Rough figures, taken from calculations and perturbed at random

{"formula": "SrTiO3", "sg": "I4/mcm", "case": "F in interstitial configuration carrying total charge +1, tetragonal", "xc": "approximate HSE06", "remark": "r2SCAN's barrier changed by +0.56 eV from the smaller supercell to the larger, so it may not be converged in the cell's size; At the highest saddle the closed shell isn't the lowest electronic state", "rate-limiting migration barrier (in all three dimensions) [eV]": 2.68}
{"formula": "quartz-type GeO2", "case": "+3 state of interstitial N", "xc": "approximate r2SCAN", "rate-limiting migration barrier (along [0 0 1]) [eV]": 1.55}
{"formula": "SnO", "sg": "P4/nmm", "case": "interstitial germanium diffusion, tetragonal, charge +2", "xc": "approximate r2SCAN", "hopping barrier for long-range diffusion (within the (0 0 1) plane) [eV]": 0.83}
{"formula": "3C-SiC", "case": "La_i in the +3 charge state", "xc": "approximate HSE06", "migration barrier (in all three dimensions) [eV]": 3.28}